Estimates, from a fitted model

Columns: ML-estimated fundamental band gap [electron volts]; ML-estimated thermal conductivity [W m⁻¹ K⁻¹]; ML-estimated incompressibility [GPa]; ML-estimated Debye temperature θ_D [K]
LiSi$_2$H$_3$O$_6$, 7.6, 2.04, 37, 509
In0.84Ga0.16As, 0.51, 7.9, 61, 252
Lu$_2$LaKTe$_2$O$_9$, 3.8, 1.16, 62, 285
BaGa$_2$SiO$_{0.6}$Se$_{5.4}$, 3.0, 0.65, 39, 222
Co0.6Cu2.4NO0.396, 1.3, 2.55, 120, 296
Er$_{0.37}$Lu$_{0.63}$VO$_4$ (I4$_1$/amd), 3.7, 6.6, 140, 409
As8I2O11, 3.1, 2.06, 22, 226
K2Zn3Ta0.04P3.96H4O12, 5.9, 1.49, 31, 326
La$_2$Zr$_{1.8}$Ce$_{0.2}$S$_7$, 1.7, 0.99, 76, 304
GeSiS$_3$, 2.7, 2.61, 20, 245
MgLi$_5$K$_7$O$_7$, 3.9, 1.81, 42, 388
Sr$_2$Si$_{0.97}$Ge$_{0.03}$S$_4$, 3.7, 1.17, 42, 275
NbNaLa$_2$O$_6$, 4.0, 1.96, 90, 389
Ag$_2$O$_4$Rb$_2$Ti, 2.9, 0.90, 42, 213
CuInSe$_{1.1}$S$_{0.9}$, 1.2, 3.90, 61, 239
Li$_{0.04}$Ag$_3$Au$_{0.96}$Se$_2$, 0.78, 0.256, 57, 142